Rough figures, taken from calculations and perturbed at random.

When Fe substituting for Al or Ga at the Al0.5Ga0.5As/GaAs(001) interface (1.56×10¹⁴ cm⁻²) is treated with approximate DFT-HSE06, the energy to transfer the dopant from the GaAs interior to the interface is -0.03 eV.
In approximate DFT-r2SCAN, the energy to transfer the dopant from the Si0.5Ge0.5 interior to the interface associated with Li (interstitial) at the boundary between the Si0.5Ge0.5 layer and the underlying Si(001) (0.84×10¹⁴ cm⁻²) (remark: the alloy is an ordered stand-in) is about 0.0 eV.
When the In0.25Ga0.75N/GaN(0001) heterojunction with an interfacial Bi_N defect (2.85×10¹⁴ cm⁻²) is treated with approximate DFT-r2SCAN, the energy to transfer the dopant from the In0.25Ga0.75N interior to the interface is about -0.1 eV.
The approximate DFT-HSE06 data give the energy to transfer the dopant from the GaAs interior to the interface for the Al0.5Ga0.5As/GaAs(001) heterojunction with an interfacial C_As defect (1.56×10¹⁴ cm⁻²) as -0.20 eV.
The table lists the approximate DFT-HSE06 solute segregation energy ΔE_seg referenced to a bulk-like site in Si for Li (interstitial) at the boundary between the Si0.75Ge0.25 layer and the underlying Si(001) (1.69×10¹⁴ cm⁻²) (remark: the alloy is an ordered stand-in) as -0.11 eV.
Based on approximate DFT-HSE06, the energy to transfer the dopant from the Si0.5Ge0.5 interior to the interface for As in place of Ge or Si at the interface of Si0.5Ge0.5 on Si(001) (1.69×10¹⁴ per cm²) (remark: the alloy is an ordered stand-in) is estimated at about 0.0 eV.
For a system consisting of Cd substituting for Al or Ga at the AlAs/GaAs(001) interface (1.56×10¹⁴ cm⁻²), the approximate DFT-r2SCAN energy to transfer the dopant from the GaAs interior to the interface is about 0.0 eV.
Within the approximate DFT-HSE06 approximation, the energy to transfer the dopant from the In0.5Al0.5P interior to the interface for Sn substituting for Al, Ga or In at the In0.5Al0.5P/In0.5Ga0.5P(001) interface (1.55×10¹⁴ cm⁻²) takes the value about 0.0 eV.
The short answer is that the approximate DFT-HSE06 energy to transfer the dopant from the Si0.5Ge0.5 interior to the interface for gallium replacing germanium or silicon at the interface of Si0.5Ge0.5 grown on (001)-oriented germanium (1.55×10¹⁴ cm⁻²) (remark: the alloy is an ordered stand-in) is -0.23 eV.
The table lists the approximate DFT-HSE06 solute segregation energy ΔE_seg referenced to a bulk-like site in Ge for carbon substituted for germanium or silicon at the interface of Ge grown on Si(001) (1.69×10¹⁴ cm⁻²) as about -0.3 eV.
In the case of In substituting for Al or Ga at the Al0.5Ga0.5As/GaAs(001) interface (1.56×10¹⁴ cm⁻²), the energy to transfer the dopant from the GaAs interior to the interface from approximate DFT-HSE06 is about 0.0 eV.
